At the ML-r2SCAN with hybrid band edges level, GaN with an amorphous La0.7Er0.3O1.5 overlayer (remark: a learned potential made the glass; this method failed a lab check; 4f levels left out) shows a CBO (insulator relative to the semiconductor) of 1.61 eV.
According to ML-r2SCAN with hybrid band edges, GaAs with an amorphous Ti0.8B0.2O1.9 overlayer (remark: a learned potential made the glass; this method failed a lab check) has a CBO (insulator relative to the semiconductor) of 0.72 eV.
According to ML-r2SCAN with hybrid band edges, Ge with an amorphous N0.8Si0.2O2.4 overlayer (remark: a learned potential made the glass; this method failed a lab check) has a CBO (insulator relative to the semiconductor) of 3.01 eV.
According to ML-r2SCAN with hybrid band edges, ML WSe2 with an amorphous Al0.8Sr0.2O1.4 overlayer (remark: a learned potential made the glass; this method failed a lab check) has a CBO (insulator relative to the semiconductor) of 2.11 eV.
At the ML-r2SCAN with hybrid band edges level, ML MoTe2 with an amorphous Zn0.9Ti0.1O1.1 overlayer (remark: a learned potential made the glass; this method failed a lab check) shows a CBO (insulator relative to the semiconductor) of 0.26 eV.
At the ML-r2SCAN with hybrid band edges level, Si with an amorphous Ti0.2Hf0.8O2 overlayer (remark: a learned potential made the glass; this method failed a lab check) shows a CBO (insulator relative to the semiconductor) of 0.96 eV.
At the ML-r2SCAN with hybrid band edges level, amorphous TiO2 on monolayer WS2 (remark: a learned potential made the glass; this method failed a lab check) shows a CBO (insulator relative to the semiconductor) of -0.03 eV.
According to ML-r2SCAN with hybrid band edges, amorphous In2Ti2O7 on monolayer MoS2 (remark: a learned potential made the glass; this method failed a lab check) has a CBO (insulator relative to the semiconductor) of 0.59 eV.
According to ML-r2SCAN with hybrid band edges, 4H-SiC with an amorphous Ti0.9Ga0.1S1.67N0.19 overlayer (remark: a learned potential made the glass; this method failed a lab check) has a CBO (insulator relative to the semiconductor) of -0.01 eV.
According to ML-r2SCAN with hybrid band edges, InGaP2 with an amorphous LuTaO4 overlayer (remark: a learned potential made the glass; this method failed a lab check) has a CBO (insulator relative to the semiconductor) of 1.68 eV.
According to ML-r2SCAN with hybrid band edges, GaAs with an amorphous La2Zr2O7 overlayer (remark: a learned potential made the glass; this method failed a lab check) has a CBO (insulator relative to the semiconductor) of 1.90 eV.
According to ML-r2SCAN with hybrid band edges, amorphous Al0.8Sn0.2O1.6 on monolayer MoTe2 (remark: a learned potential made the glass; this method failed a lab check) has a CBO (insulator relative to the semiconductor) of 0.29 eV.
According to ML-r2SCAN with hybrid band edges, amorphous Ho0.7Tm0.3O1.5 on 4H-SiC (remark: a learned potential made the glass; this method failed a lab check; 4f levels left out) has a CBO (insulator relative to the semiconductor) of -0.15 eV.
At the ML-r2SCAN with hybrid band edges level, amorphous HfTiO4 on Si (remark: a learned potential made the glass; this method failed a lab check) shows a CBO (insulator relative to the semiconductor) of 0.50 eV.
At the ML-r2SCAN with hybrid band edges level, amorphous SiZrO4 on SiGe3 (remark: a learned potential made the glass; this method failed a lab check) shows a CBO (insulator relative to the semiconductor) of 2.62 eV.
According to ML-r2SCAN with hybrid band edges, 4H-SiC with an amorphous Ti0.8Nd0.2O1.9 overlayer (remark: a learned potential made the glass; this method failed a lab check; 4f levels left out) has a CBO (insulator relative to the semiconductor) of -0.37 eV.
According to ML-r2SCAN with hybrid band edges, GaAs with an amorphous Al0.9Y0.1O0.91N0.39 overlayer (remark: a learned potential made the glass; this method failed a lab check) has a CBO (insulator relative to the semiconductor) of 1.75 eV.
At the ML-r2SCAN with hybrid band edges level, SiGe3 with an amorphous Ca0.6Si0.4O1.4 overlayer (remark: a learned potential made the glass; this method failed a lab check) shows a CBO (insulator relative to the semiconductor) of 2.81 eV.
At the ML-r2SCAN with hybrid band edges level, amorphous Ga2O3 on InAlAs2 (remark: a learned potential made the glass; this method failed a lab check) shows a CBO (insulator relative to the semiconductor) of -0.37 eV.
At the ML-r2SCAN with hybrid band edges level, 4H-SiC with an amorphous Si0.7Al0.3O1.85 overlayer (remark: a learned potential made the glass; this method failed a lab check) shows a CBO (insulator relative to the semiconductor) of 2.37 eV.
At the ML-r2SCAN with hybrid band edges level, GaN with an amorphous TiN0.19Se1.71 overlayer (remark: a learned potential made the glass; this method failed a lab check) shows a CBO (insulator relative to the semiconductor) of 0.57 eV.
At the ML-r2SCAN with hybrid band edges level, 4H-SiC with an amorphous B0.8Sr0.2O1.02N0.25 overlayer (remark: a learned potential made the glass; this method failed a lab check) shows a CBO (insulator relative to the semiconductor) of 2.26 eV.
According to ML-r2SCAN with hybrid band edges, amorphous Si2Y2O7 on monolayer WSe2 (remark: a learned potential made the glass; this method failed a lab check) has a CBO (insulator relative to the semiconductor) of 2.16 eV.
At the ML-r2SCAN with hybrid band edges level, GaN with an amorphous Ti0.9Lu0.1O1.95 overlayer (remark: a learned potential made the glass; this method failed a lab check) shows a CBO (insulator relative to the semiconductor) of 0.64 eV.
At the ML-r2SCAN with hybrid band edges level, Si with an amorphous Nb0.6La0.4O2.1 overlayer (remark: a learned potential made the glass; this method failed a lab check) shows a CBO (insulator relative to the semiconductor) of 0.80 eV.
At the ML-r2SCAN with hybrid band edges level, ML MoS2 with an amorphous Lu2O3 overlayer (remark: a learned potential made the glass; this method failed a lab check) shows a CBO (insulator relative to the semiconductor) of 3.18 eV.
At the ML-r2SCAN with hybrid band edges level, amorphous Nd0.9Ga0.1O1.5 on Ge (remark: a learned potential made the glass; this method failed a lab check; 4f levels left out) shows a CBO (insulator relative to the semiconductor) of 2.48 eV.
According to ML-r2SCAN with hybrid band edges, 4H-SiC with an amorphous Al0.5B0.5O0.91N0.39 overlayer (remark: a learned potential made the glass; this method failed a lab check) has a CBO (insulator relative to the semiconductor) of 1.77 eV.
At the ML-r2SCAN with hybrid band edges level, amorphous P0.9La0.1O2.4 on 4H-SiC (remark: a learned potential made the glass; this method failed a lab check) shows a CBO (insulator relative to the semiconductor) of 4.71 eV.
According to ML-r2SCAN with hybrid band edges, Ge with an amorphous Ta0.7Si0.3O2.35 overlayer (remark: a learned potential made the glass; this method failed a lab check) has a CBO (insulator relative to the semiconductor) of 1.86 eV.
According to ML-r2SCAN with hybrid band edges, Ge with an amorphous Lu0.6Ga0.4O1.5 overlayer (remark: a learned potential made the glass; this method failed a lab check) has a CBO (insulator relative to the semiconductor) of 1.94 eV.
At the ML-r2SCAN with hybrid band edges level, 4H-SiC with an amorphous Al0.9Mg0.1O1.45 overlayer (remark: a learned potential made the glass; this method failed a lab check) shows a CBO (insulator relative to the semiconductor) of 0.89 eV.